Estimates, from a fitted model

compound | ML-estimated low-frequency dielectric constant
Ge(WO3)2 17
Ti0.23Cl0.02Zr0.25Hf0.25Sn0.25O2 28
Rb2PdK2Cl2O4 (space group Cmce, #64) 5.8
Gd2CdS4 13
MgNb2O3(AsO4)2 13
TiAg5Fe3S3O18 13
Cs2Y6Ge3TeI12 11
TbAlS3 16